# Predictions of a model fitted to DFT for known or invented materials

ML-r²SCAN with hybrid band edges run on GaN covered by amorphous Si0.6Mg0.4O1.16N0.29 (remark: a learned potential made the glass; this method failed a lab check) finished: ΔEc (Si0.6Mg0.4O1.16N0.29 relative to GaN) = 2.8 eV
ML-r²SCAN+U and HSE06 run on IrCr2GeSe6 in R3 finished: total (electronic + ionic) dielectric constant = 19
ML-r²SCAN run on Fe24Ni5P18Pd4 in No. 6 finished: ωp = 1.5 eV
ML-r²SCAN run on Zr3Sc12Mn7FeN2 in No. 12 finished: formation enthalpy = -0.4 eV/atom